Rough figures, taken from calculations and perturbed at random.

The approximate PBE0 functional places the trap level E_t − E_v (0/-1) for an Al_Ga-Zn_Ga pair in InGaZnO4 (P2/m, an ordered alloy) at 1.09 eV.
Within the approximate HSE approximation, the interfacial segregation energy relative to bulk In0.5Ga0.5As for B replacing Ga or In at the interface of In0.5Ga0.5As grown on InP(001) (1.43×10¹⁴ per cm²) takes the value about -0.13 eV.
If approximate r²SCAN is used for a Σ13(510) grain boundary in Cu, second form, with O in hole 2, the resulting per-defect segregation energy is -1.2 eV.
For a system consisting of V_O-mediated F_O diffusion in β-Ga2O3 (q = +3) (remark: The guest and the vacancy have formal charges of one sign, so they may repel, and be kept together only by the definition), the approximate HSE energy at the top of the highest solute-atom jump is 1.62 eV.
Next is a La_Hf-Sc_Hf pair in polar orthorhombic HfO2 (Pca21) (remark: the host may rearrange around La_Hf–Sc_Hf(+2); the host may rearrange around La_Hf–Sc_Hf(+1)), where approximate r²SCAN puts the trap level E_t − E_v (+2/+1) at about -0.27 eV.
Here the interface separation energy for La2O2S (01-11) (P-3m1) grown on Cu2CdGeS4 (010) (Pmn21) is given by approximate r2SCAN+rVV10 as about 0.54 J/m^2.
Result for Cl_i at the In0.25Ga0.75As/GaAs(001) heterointerface (1.56×10¹⁴ per cm²), approximate r²SCAN level, energy difference, interfacial interstitial minus principal interface site: about 0.01 eV.
Note on silicon contacted by amorphous Pt0.50Si0.50 (sample 3) with As in place of Si at site 1 of plane 4 (4 neighboring Si atoms): segregation energy ΔE_seg vs. bulk with approximate HSE06 with spin–orbit coupling is about -0.9 eV.
The approximate r²SCAN functional places the segregation energy relative to bulk germanium for interstitial Na at the Ge/Si(110) interface (1.59×10¹⁴ per cm²) at 0.0 eV.
Note that the approximate HSE interfacial segregation energy relative to bulk In0.5Ga0.5As for Te replacing As at the interface between In0.5Al0.5As and the In0.5Ga0.5As(001) substrate (1.44×10¹⁴ per cm²) is 0.01 eV.
If approximate r²SCAN is used for Ge migration by the vacancy mechanism in AlAs (F-43m, zinc-blende, on Al's site, paired with a vacancy of Al, charge -2), the resulting energy at the top of the highest solute-atom jump is about 2.50 eV.
Approximate HSE | the Ge/Si0.25Ge0.75(001) heterojunction with an interfacial Ge or Si atom replaced by Te (1.59×10¹⁴ per cm²) (remark: the alloy is an ordered stand-in) | interfacial segregation energy relative to bulk Si0.25Ge0.75 | 0.01 eV
Approximate r2SCAN (Ansatz, on a learned potential's structure, coarse mesh) puts the per-defect segregation energy for a Σ5(210) grain boundary in Rh with P in hole 1 and Si in hole 2 at about -1.35 eV.
We consider the ZnS (110) (F-43m)/CdZnTe2 (100) (P-4m2) [zincblende (110)] heterojunction, for which the approximate r2SCAN+rVV10 with HSE06 band edges band offset CBM(ZnS) − CBM(CdZnTe2) is about 0.7 eV.
The pair binding energy (n-type limit, E_F = E_c, energy released on pairing) obtained with approximate HSE for a Ca_Ga-Cd_Ga pair in wurtzite GaN is about -0.54 eV.
Density functional theory with approximate HSE puts the migration energy barrier E_m parallel to the (1 0 0) plane for Si diffusing interstitially in monoclinic ZrO2 (q = +4) at 2.3 eV.
For reference, the approximate r²SCAN interfacial segregation energy relative to bulk GaAs for Se replacing As or P at the interface of In0.5Ga0.5P grown on GaAs(001) (0.78×10¹⁴ per cm²) is about -0.1 eV.
The approximate r²SCAN functional places the partition energy in Si0.5Ge0.5 relative to Ge for zinc replacing germanium or silicon at the interface of Si0.5Ge0.5 grown on (001)-oriented germanium (1.55×10¹⁴ per cm²) (remark: the alloy is an ordered stand-in) at about 0.5 eV.
